Neural-network predictions (not simulated directly).

ML-r2SCAN + SOC predicts that orthorhombic CaP$_{4}$SrZn$_{4}$ [Pmmn] has a valence spin splitting of 0.0 meV.
ML-r2SCAN + SOC predicts that monoclinic BS$_{3}$Sn [P2$_{1}$/c] has a valence spin splitting of 0.0 meV.
ML-r2SCAN + SOC predicts that monoclinic BrO$_{3}$SSc [P2$_{1}$/c] has a valence spin splitting of 0.0 meV.
ML-r2SCAN + SOC gives triclinic Na$_{3}$O$_{3}$Sc [P-1] a valence spin splitting of 0.0 meV.